Q: What does ML-r²SCAN+rVV10 give for In1 Lu1 O3 (P6₃/mmc, no. 194)?
A: The E_form is -2.89 eV/atom.

Task: estimate the ML-DFT (r2SCAN) result for Cu12 Ga10 Ir5 Ta4 (P-31m, no. 162).
Answer: E_form -0.25 eV/atom

Task: estimate the ML-DFT (r2SCAN) result for Cu3 Pd1 Si4 Sr2 (P-4m2, no. 115).
Answer: E_form -0.41 eV/atom

Task: estimate the ML-DFT (r2SCAN) result for Ho1 In1 Ir6 (Amm2, no. 38).
Answer: E_form -0.33 eV/atom

Q: What does ML-r²SCAN+rVV10 give for Fe1 Ge1 Sb2 Sc10 Te12 (R3m, no. 160)?
A: The E_form is -1.18 eV/atom.

Q: What does ML-r²SCAN+rVV10 give for Al1 S3 Te1 (P2₁/c, no. 14)?
A: The E_form is -0.57 eV/atom.

Task: estimate the ML-r²SCAN+U result for Eu1 O7 Si3 (P-1, no. 2).
Answer: E_form -3.19 eV/atom

Task: estimate the ML-DFT (r2SCAN) result for C₁₀H₁₄CrN₂NaO₈ (C2/c, no. 15).
Answer: E_form -0.68 eV/atom